These calculated values have been blurred a little, so none is exact.

System: the Ga_i–In_Ga pair in wurtzite gallium mononitride (P63mc); functional: approximate HSE06 hybrid DFT; pairing energy (energy released on pairing) for neutral defects: 0.5 eV.
In this work, the pairing energy (energy released on pairing) for neutral defects for the Li_i–N_O pair in quartz (silicon(IV) oxide) (P3221) at the approximate HSE06 hybrid DFT level is about 5.3 eV.
The approximate HSE06 hybrid DFT data give the pairing energy (energy released on pairing) for neutral defects for Al on Ge's site next to a vacancy of Ge in diamond-cubic Ge (Fd-3m) (remark: Al_Ge–v_Ge(-2) may not be converged) as 0.30 eV.
Based on approximate HSE06 hybrid DFT, the pairing energy (energy released on pairing) for neutral defects for the O_i–P_Si pair in α-quartz silicon(IV) oxide is estimated at about 3.9 eV.
The pairing energy (energy released on pairing) for neutral defects obtained with approximate HSE06 hybrid DFT for F on O's site next to F on O's site in alpha-SnO (P4/nmm) is about 0.19 eV.
Turning to the V_Ga–Te_Sb pair in zinc-blende gallium(III) antimonide, the approximate HSE06 hybrid DFT pairing energy (energy released on pairing) for neutral defects amounts to about 1.29 eV.
Property: pairing energy (energy released on pairing) for neutral defects; system: the Zn_Ga–N_As pair in zinc-blende gallium monoarsenide; approximate HSE06 hybrid DFT value: about 0.27 eV.
For the V_O–F_O pair in α-quartz germanium(IV) oxide (P3121), we find the approximate HSE06 hybrid DFT pairing energy (energy released on pairing) for neutral defects to be about 1.20 eV.
